Estimated by a model fitted to DFT

{"formula": "Pm-3m NdHg(111) on P63/mmc Zr2N2S(0001)", "xc": "ML-predicted r2SCAN+rVV10", "remark": "this method failed a lab check: work of separation", "separation work [J m-2]": 1.5}
{"formula": "K(110) coating on Pb-terminated tetragonal perovskite-type PbTiO3(100)", "xc": "ML-predicted r2SCAN+rVV10", "remark": "this method failed a lab check: a work of adhesion's change between two substrates", "ideal work of separation (W_sep) [J m-2]": 0.53}
{"formula": "orthorhombic ScGe(111) on a cubic LiBr(110) substrate", "xc": "ML-predicted r2SCAN+rVV10", "remark": "this method failed a lab check: work of separation", "separation work [J m-2]": 0.38}
{"formula": "I-42m V3S(100) on P42/mnm ZnF2(110)", "xc": "ML-predicted r2SCAN+rVV10", "remark": "this method failed a lab check: work of separation", "separation work [J m-2]": 1.63}
{"formula": "TiSi2(010) (Fddd) on a cubic YPd3(111) substrate", "xc": "ML-predicted r2SCAN+rVV10", "separation work [J m-2]": 3.11}
{"formula": "Hf(0001) coating on TiSi2(111) (C54 type)", "xc": "ML-predicted r2SCAN+rVV10", "remark": "this method has passed no lab check, and failed one on pairs that react", "ideal work of separation (W_sep) [J m-2]": 3.56}
{"formula": "cubic NiSi2(110) on a hexagonal ZnO(11-20) substrate", "xc": "ML-predicted r2SCAN+rVV10", "remark": "this method failed a lab check: work of separation", "separation work [J m-2]": 1.37}
{"formula": "orthorhombic TlF3(010) on a hexagonal ZnO(10-10) substrate", "xc": "ML-predicted r2SCAN+rVV10", "separation work [J m-2]": 0.98}
{"formula": "hexagonal NbN(10-12) on a tetragonal CuGaSe2(101) substrate", "xc": "ML-predicted r2SCAN+rVV10", "remark": "this method failed a lab check: work of separation", "separation work [J m-2]": 2.58}
{"formula": "P-31m Ta2N(11-2-1) on I4/mmm TiH2(101)", "xc": "ML-predicted r2SCAN+rVV10", "separation work [J m-2]": 3.3}
{"formula": "P-6m2 MoP(10-10) on Fd-3m ZrW2(110)", "xc": "ML-predicted r2SCAN+rVV10", "separation work [J m-2]": 4.24}
{"formula": "trigonal Ta2C(01-11) on a tetragonal BaNb7O9(001) substrate", "xc": "ML-predicted r2SCAN+rVV10", "separation work [J m-2]": 1.95}
{"formula": "hexagonal NbSi2(10-10) on a cubic HoTl(111) substrate", "xc": "ML-predicted r2SCAN+rVV10", "separation work [J m-2]": 2.72}
{"formula": "orthorhombic TaB(001) on a hexagonal Ti2AlN(0001) substrate", "xc": "ML-predicted r2SCAN+rVV10", "separation work [J m-2]": 4.75}
{"formula": "hexagonal Cr2AlC(0001) on a rhombohedral Ba3As2O8(0001) substrate", "xc": "ML-predicted r2SCAN+rVV10", "remark": "this method failed a lab check: work of separation", "separation work [J m-2]": 0.51}
{"formula": "tetragonal YB4(100) on a cubic Nb(111) substrate", "xc": "ML-predicted r2SCAN+rVV10", "separation work [J m-2]": 3.1}
{"formula": "tetragonal MnPt(110) on a cubic Cu3NbS4(110) substrate", "xc": "ML-predicted r2SCAN+rVV10", "remark": "this method failed a lab check: work of separation", "separation work [J m-2]": 1.46}
{"formula": "hexagonal Nb4AlC3(0001) on a cubic RbF(100) substrate", "xc": "ML-predicted r2SCAN+rVV10", "remark": "this method failed a lab check: work of separation", "separation work [J m-2]": 0.44}
{"formula": "P4/nmm TaMoN(001) on P-421c Pd4Se(110)", "xc": "ML-predicted r2SCAN+rVV10", "separation work [J m-2]": 2.37}
{"formula": "cubic LaMg(111) on a tetragonal In(001) substrate", "xc": "ML-predicted r2SCAN+rVV10", "separation work [J m-2]": 2.3}
{"formula": "cubic V3Si(100) on a cubic TiW(100) [bcc (100)] substrate", "xc": "ML-predicted r2SCAN+rVV10", "separation work [J m-2]": 4.84}
{"formula": "cubic TbZn(111) on an orthorhombic Ge2ON2(100) substrate", "xc": "ML-predicted r2SCAN+rVV10", "remark": "this method failed a lab check: work of separation", "separation work [J m-2]": 3.88}
{"formula": "P2/c ScTaO4(110) on Ia-3 Tm2O3(110)", "xc": "ML-predicted r2SCAN+rVV10", "separation work [J m-2]": 2.39}
{"formula": "tetragonal AgInTe2(110) on a trigonal AgScSe2(10-14) substrate", "xc": "ML-predicted r2SCAN+rVV10", "separation work [J m-2]": 0.51}